Machine-learning estimates, not calculations

Formula	Space group	Case	Method	Remark	Result
m-HfO2	-	sodium–nitrogen complex (Na_Hf–N_O)	estimated hybrid DFT (HSE06)	shallow levels aren't counted	(2+/3+) triple donor level below the conduction band 4.59 eV
zinc-blende InP	F-43m	tantalum–fluorine complex (Ta_In–F_P)	ML-predicted hybrid DFT (HSE06)	shallow levels aren't counted	(+/2+) double donor level below the conduction band 0.4 eV